{"compound": "F dissolved in Al at 500 K", "method": "ML-r²SCAN", "free energy of grain boundary segregation [eV]": -0.77}
{"compound": "Li₂MnTeO₆", "space_group": "P4̄2m", "method": "ML-r2SCAN+U", "remark": "without LO-TO splitting", "highest phonon wavenumber at q = 0 (without LO–TO splitting) [cm-1]": 756}
{"compound": "Ca₂RhIrO₆", "space_group": "C2/m", "method": "ML-r²SCAN", "estimated band gap [eV]": 0.00}
{"compound": "Cs₃Ce₂EuO₆", "space_group": "C2/m", "method": "ML-r2SCAN+U", "intraband plasma frequency [eV]": 0.55}
{"compound": "SeZnPo(PO4)2", "space_group": "P-1", "method": "ML-r²SCAN", "bulk elastic modulus [GPa]": 51.5}
{"compound": "Ca₂GaVSe₆", "space_group": "C2/m", "method": "ML-r²SCAN", "conduction-band effective mass [m₀]": 1.03}
{"compound": "amorphous Cr97Si3 oxynitride with 13% N", "method": "ML-r2SCAN+rVV10", "remark": "a learned potential made the glass", "formation energy per atom [eV/atom]": -2.00}
{"compound": "Ba₃TiO₅", "space_group": "R3c", "method": "ML-r²SCAN", "bulk elastic modulus [GPa]": 68}
{"compound": "Zn(SeCN)₂", "space_group": "C2/c", "method": "ML-HSE", "ΔE_f [eV/atom]": 0.09}
{"compound": "I4/mmm K2HgO2(001) on Pmmm KAuO2(011)", "method": "ML-r2SCAN+rVV10", "remark": "this method failed a lab check", "work of separation (WoS) [J/m²]": 0.32}
{"compound": "Cs₄Cu₃F₁₀", "space_group": "C2", "method": "ML-r²SCAN", "static relative permittivity": 7.3}
{"compound": "C11H15PO2", "space_group": "P21", "method": "ML-HSE", "estimated band gap [eV]": 5.06}
{"compound": "MgIn/GaN(0001) contact", "method": "ML-r2SCAN with HSE06 band edges", "remark": "this method failed a lab check", "n-type SBH [eV]": 1.22}
{"compound": "film of W(110) on polar orthorhombic hafnia-type ZrO₂(210)", "method": "ML-r2SCAN+rVV10 with HSE06 band edges", "n-type SBH [eV]": 1.70}
{"compound": "Li₇TaO₆", "space_group": "P1̄", "system": "neutral missing Li atom (v_{Li}), under lithium-rich conditions", "method": "ML-r²SCAN", "ΔE_f [eV]": 4.37}
{"compound": "P63mc CdS(0001)B on I-42d CuAlS2(101)", "method": "ML-r2SCAN+rVV10 with HSE06 band edges", "valence-band edge of CdS above that of CuAlS₂ [eV]": -0.71}
{"compound": "LaYO₃(100) grown on CrN(100)", "method": "ML-r2SCAN+rVV10 with HSE06 band edges", "valence-band edge of LaYO₃ above that of CrN [eV]": -2.58}
{"compound": "amorphous Ti73Zr27 oxide", "method": "ML-r²SCAN", "remark": "a learned potential made the glass", "static dielectric constant": 29.4}
{"compound": "V3Sb on β-Ga2O3(100)", "method": "ML-r2SCAN with HSE06 band edges", "remark": "this method failed a lab check", "n-type SBH [eV]": 0.36}
{"compound": "TiTa₄N₅", "space_group": "I4/m", "method": "ML-r²SCAN", "bulk elastic modulus [GPa]": 348}
{"compound": "ordered Mg₀.₈Hg₀.₂Se", "space_group": "I4̄m2", "method": "ML-r2SCAN+rVV10", "remark": "without LO-TO splitting", "highest phonon wavenumber at q = 0 (without LO–TO splitting) [cm-1]": 328}
{"compound": "film of Rh(001) on Si-terminated La₂SiO₅(010)", "method": "ML-r2SCAN+rVV10 with HSE06 band edges", "n-type SBH [eV]": 2.71}
{"compound": "Ca₄LaO(BO₃)₃", "space_group": "Cm", "system": "In-on-Ca substitution (In_{Ca}), growth conditions giving the lowest defect formation energy", "method": "ML-r2SCAN with HSE06 band edges", "remark": "further charges may be stable", "formation energy (E_F = E_g/2) [eV]": 0.52}
{"compound": "TmW₆S₈ (011̄2) surface", "space_group": "R3̄", "method": "ML-BEEF-vdW, on RPBE's structures", "adsorption energy ΔE_C calculated with the BEEF-vdW functional [eV]": 3.03}